Estimates for ideal, clean interfaces

- B6As(10-11) [R-3m]/ScPtSb(110) [F-43m]: ML-estimated r2SCAN+rVV10 ideal work of separation (W_sep) 2.37 J m-2